Values estimated by a neural network for real and hypothetical materials

[ML-r2SCAN meta-GGA] TlGa2Ge4 (Cmmm): reflectance (550 nm) = 56.8 %
[ML-r²SCAN + SOC] Rb2Li3IO6 (C2/m): valence spin splitting coefficient α = 0.0000 eV Å
[ML-r2SCAN meta-GGA] Sr5Pt2Ag (I4/mcm): bulk over shear modulus = 2.34
[ML-r²SCAN with HSE06 band edges] SiGe(001) with a PdH overlayer (remark: this method failed a lab check): hole barrier = 0.29 eV